Surrogate-model predictions

{"compound": "wurtzite GaN", "system": "complex of Hf substituting for Ga and substitutional W on the Ga sublattice", "method": "ML-HSE06", "remark": "shallow levels aren't counted", "+2/+1 charge-state transition energy above the VBM [eV]": 2.42}
{"compound": "bulk hexagonal BN", "system": "Si_B-W_B pair", "method": "ML-estimated HSE06", "remark": "shallow levels aren't counted", "position of the +2/+1 level above the VBM [eV]": 2.35}
{"compound": "monoclinic HfO2", "system": "complex of a vacant O site and interstitial N", "method": "ML-HSE06", "remark": "shallow levels aren't counted", "energy of the +5/+4 transition above the valence band top [eV]": 0.64}
{"compound": "θ-Al2O3", "system": "first-neighbour pair formed by B on the Al sublattice and Mg on the Al sublattice", "method": "surrogate HSE06", "remark": "shallow levels aren't counted", "location of ε(+1/0) above the valence band edge [eV]": 0.26}